Estimates, from a fitted model

For each compound: ML-estimated energy gap [eV]; ML-estimated Debye temperature [K]; ML-estimated high-frequency dielectric constant; ML-estimated coefficient of thermal conductivity [W/(m K)]
Tb$_{1.9}$Nd$_{0.1}$SnS$_5$ is 1.5 300 9 1.17
Re6 Te13 Tl4 [C2/c] is 0.17 125 17 1.02
NaPH4NFO3 is 6.6 399 2.2 0.98
Ca$_{0.97}$Sr$_{0.03}$Mg$_2$AlN$_3$ [P6$_3$/mmc] is 3.5 650 4.6 4.61
AsS$_{1.8}$Se$_{1.2}$ is 2.0 166 6.5 1.97
Ge$_{0.03}$Si$_{0.97}$ is 1.1 605 12 48.5
Zn0.87Ni0.13Te is 1.3 213 9 2.45
F1 Ge3 O5 P1 is 4.2 292 3.3 3.41
Cd1 La2 O6 V1 is 1.2 379 4.9 2.05
B2 Mg1 S4 is 3.7 437 5.0 4.68
In3 K1 S5 is 2.4 217 5.6 1.46
Li0.5Zn0.5Ge1.9Ga0.1N3 is 3.4 587 4.7 12.8
Ge$_{0.75}$P$_{0.25}$ is 0.63 320 15 8.2
Hf6 N11 Ni2 Ta1 is 1.3 448 9 4.11
In6WSe6S5 is 1.8 180 6.8 1.15
Mn1 O4 Sc2 is 4.1 576 3.9 7.3